A fitted model's guesses for materials that may not exist.

Calculations on the (0 1 0) face of mercuric sulfide (HgS) (Cmc2<sub>1</sub>) with ML-r2SCAN+rVV10 yield a valence band maximum below the vacuum level of 5.89 eV.
Calculations on the (010) surface of CrAg2Bi8Rh2F18 (Pca21) with ML-DFT (r2SCAN) yield a valence band maximum below the vacuum level of 4.23 eV.